Estimates, from a fitted model

For each compound: ML-estimated average volume per atom [Å³]; ML-estimated total thermal conductivity [W/(m K)]; ML-estimated volume modulus [gigapascals]
BaPdF$_6$ (barium hexafluoropalladate), 14.28 1.43 46.2
barium cadmium antimonide Ba$_2$CdSb$_2$, 36.9 0.82 33.9
strontium neodymium rhenium oxide Sr$_3$NdRe$_2$O$_9$, 13.90 1.96 139
intermetallic Nb$_8$Pt$_3$, 17.13 8.3 238
Mg12La, 24.7 33.0 37.1
Ba11H17IO3 [P1], 19.65 1.59 30.6
Cs$_4$GeLa$_4$, 49.5 0.51 11.9
Sr28Pb11, 39.6 0.62 25.0
NiSb3, 23.1 21.3 88
Hf$_{10}$H$_7$Pd$_3$, 13.75 21.3 142
copper neodymium zinc oxide Cu$_4$NdZn$_3$O$_{12}$, 10.23 4.70 177
cobalt aluminum scandium oxide CoAlScO$_4$ [Imma], 10.42 5.5 191
KBaCO$_3$Cl [P-6m2], 19.26 1.47 38.0
samarium cobalt oxide Sm$_3$CoO$_5$, 13.56 2.23 143
intermetallic TiAlFeIr, 13.22 16.8 212
TcH$_3$C$_2$Cl$_{0.8}$Br$_{1.2}$O$_2$, 15.23 1.88 12.4
BaVAsO$_5$, 14.87 1.90 59
V3Si3Ni2, 12.56 6.2 189
intermetallic Li$_5$Pr$_7$Sn$_{11}$, 25.6 8.3 57
intermetallic Lu$_2$Ni, 22.1 5.8 69
Zr$_2$SbN$_2$, 16.58 13.4 113
strontium zirconium cadmium fluoride Sr$_2$ZrCd$_3$F$_{14}$, 13.52 0.99 74
Eu$_7$H$_7$F$_5$Ho, 16.52 2.30 45.8
Al$_2$SnF$_6$O, 12.77 1.94 55